Surrogate-model predictions

{"compound": "interface between Au(111) and Al-ended AlB2(0001)", "method": "ML-predicted r2SCAN+rVV10", "remark": "this method has passed no lab check, and failed one on pairs that react", "work of separation [J/m²]": 3.05}
{"compound": "interface between Os(0001) and Ca-ended CaTiO3(010)", "method": "ML-predicted r2SCAN+rVV10", "remark": "this method failed a lab check: a work of adhesion's change between two substrates", "work of separation [J/m²]": 0.95}
{"compound": "tetragonal MoO2(001)/simple cubic Po(100) junction", "method": "ML-predicted r2SCAN+rVV10", "work of separation [J/m²]": 1.01}
{"compound": "Fm-3m Cu(100) on Pm-3m PaIr3(100)", "method": "ML-predicted r2SCAN+rVV10", "work of separation [J/m²]": 4.13}
{"compound": "orthorhombic HfSi(210)/hexagonal Zn(0001) junction", "method": "ML-predicted r2SCAN+rVV10", "work of separation [J/m²]": 1.83}
{"compound": "interface between Pd(111) and HfC(001)", "method": "ML-predicted r2SCAN+rVV10", "remark": "this method has passed no lab check, and failed one on pairs that react", "work of separation [J/m²]": 3.19}
{"compound": "I4/mcm W2B(101) on I4/mmm NbGa3(112)", "method": "ML-predicted r2SCAN+rVV10", "work of separation [J/m²]": 3.89}
{"compound": "Pm-3m FeRh(111) on Fm-3m Al(100)", "method": "ML-predicted r2SCAN+rVV10", "work of separation [J/m²]": 3.78}
{"compound": "hexagonal C(0001)/hexagonal Zr3Al3C5(0001) junction", "method": "ML-predicted r2SCAN+rVV10", "work of separation [J/m²]": 0.97}
{"compound": "body-centered cubic Nb(100)/α-Co2Si(001) junction", "method": "ML-predicted r2SCAN+rVV10", "work of separation [J/m²]": 4.53}
{"compound": "Co2Si-type Ni2Ge(001)/cubic ZrB12(110) junction", "method": "ML-predicted r2SCAN+rVV10", "work of separation [J/m²]": 4.33}
{"compound": "CsCl-type TiRe(111)/zinc-blende BN(111)B junction", "method": "ML-predicted r2SCAN+rVV10", "remark": "this method failed a lab check: work of separation", "work of separation [J/m²]": 4.39}
{"compound": "C2/c CaAl4O7(100) on I41/amd NbBO4(110)", "method": "ML-predicted r2SCAN+rVV10", "work of separation [J/m²]": 1.17}
{"compound": "cubic MgAl2O4(100)/cubic PtP2(100) junction", "method": "ML-predicted r2SCAN+rVV10", "work of separation [J/m²]": 1.45}
{"compound": "3C-Ag(110)/hexagonal Li3P(10-10) junction", "method": "ML-predicted r2SCAN+rVV10", "remark": "this method failed a lab check: work of separation", "work of separation [J/m²]": 1.03}
{"compound": "inverse perovskite Ti3AlN(110)/cubic Li2Se(110) junction", "method": "ML-predicted r2SCAN+rVV10", "remark": "this method failed a lab check: work of separation", "work of separation [J/m²]": 1.76}
{"compound": "Fm-3m Ni(110) on P4/nmm NaMgAs(001)", "method": "ML-predicted r2SCAN+rVV10", "remark": "this method failed a lab check: work of separation", "work of separation [J/m²]": 0.89}
{"compound": "SiO2(101) (I-42d)/orthorhombic RuGa2(010) junction", "method": "ML-predicted r2SCAN+rVV10", "work of separation [J/m²]": 2.41}
{"compound": "rhombohedral CaPdF6(01-12)/rhombohedral CaPtF6(01-12) junction", "method": "ML-predicted r2SCAN+rVV10", "work of separation [J/m²]": 0.88}
{"compound": "tetragonal SrGa4(112)/body-centered cubic V(110) junction", "method": "ML-predicted r2SCAN+rVV10", "work of separation [J/m²]": 2.87}
{"compound": "interface between Rh(001) and Sr-ended SrMoO3(001)", "method": "ML-predicted r2SCAN+rVV10", "remark": "this method has passed no lab check, and failed one on pairs that react", "work of separation [J/m²]": 1.66}
{"compound": "tetragonal TaRu(111)/tetragonal Ba2CaWO6(110) junction", "method": "ML-predicted r2SCAN+rVV10", "remark": "this method failed a lab check: work of separation", "work of separation [J/m²]": 2.59}
{"compound": "P6/mmm LaCu2(10-11) on Pnma PbBr2(001)", "method": "ML-predicted r2SCAN+rVV10", "remark": "this method failed a lab check: work of separation", "work of separation [J/m²]": 1.12}
{"compound": "cubic ZrIr3(111)/hexagonal YB2(10-11) junction", "method": "ML-predicted r2SCAN+rVV10", "work of separation [J/m²]": 3.9}